Crystal & Space group & System & Theory & Result \\
\hline
GaAlTe$_2$ & #35 & (110) surface & ML-r2SCAN+rVV10 & ionization energy 5.18 eV \\
VW2 & I4/mmm & (101) surface & ML-PBEsol & surface energy 3.75 J/m^2 \\